Approximate values: calculated results with some random noise added.

For reference, the approximate HSE segregation energy from bulk Si for the Si/Si0.75Ge0.25(001) heterostructure with Tl replacing an interfacial Ge or Si atom (areal density 1.66 × 10¹⁴ cm⁻²) (remark: the alloy is an ordered stand-in) is -0.2 eV.
With approximate r²SCAN, the segregation energy from bulk Si for antimony occupying the silicon site at the interface of GaP grown on (001)-oriented silicon (areal density 0.84 × 10¹⁴ cm⁻²) is 0.07 eV.
For the segregation energy from bulk Si0.75Ge0.25 for Bi in place of Ge or Si at the interface of Si on Si0.75Ge0.25(001) (0.83×10¹⁴ per cm²) (remark: the alloy is an ordered stand-in), the approximate r²SCAN value is about -0.05 eV.
For oxygen occupying the phosphorus site at the boundary between the In0.5Al0.5P layer and the underlying In0.5Ga0.5P(001) (areal density 1.55 × 10¹⁴ cm⁻²), the approximate r²SCAN segregation energy from bulk In0.5Ga0.5P is about -0.87 eV.
Note on Tl in place of Ge or Si at the interface of Si0.75Ge0.25 on Si(110) (1.19×10¹⁴ per cm²) (remark: the alloy is an ordered stand-in): segregation energy from bulk Si with approximate r²SCAN is about -0.10 eV.
Applied to tellurium occupying the phosphorus site at the boundary between the In0.5Al0.5P layer and the underlying In0.5Ga0.5P(001) (areal density 1.55 × 10¹⁴ cm⁻²), approximate r²SCAN gives the segregation energy from bulk In0.5Al0.5P as about -0.16 eV.
Approximate HSE segregation energy from bulk GaAs for interstitial sodium at the interface of GaAs grown on (001)-oriented germanium (areal density 1.55 × 10¹⁴ cm⁻²): about -0.20 eV.
Question: For zinc substituted for germanium or silicon at the interface of Si0.75Ge0.25 grown on Si(110) (areal density 1.19 × 10¹⁴ cm⁻²) (remark: the alloy is an ordered stand-in), what is the segregation energy from bulk Si in approximate HSE? Answer: about -0.30 eV.
The table lists the approximate r²SCAN segregation energy from bulk Al0.5Ga0.5As for oxygen occupying the arsenic site at the boundary between the Al0.5Ga0.5As layer and the underlying GaAs(001) (areal density 1.56 × 10¹⁴ cm⁻²) as -0.02 eV.
The segregation energy from bulk InP for Se substituting for As or P at the In0.5Al0.5As/InP(001) interface (areal density 1.43 × 10¹⁴ cm⁻²), according to approximate r²SCAN, is about -0.08 eV.
